# Properties predicted by machine learning for possibly hypothetical materials (not simulated directly)

1. HfZr3Ge2Bi2 (P63/mmc): ML-r2SCAN mean interband ε2 from 800 to 2500 nm 28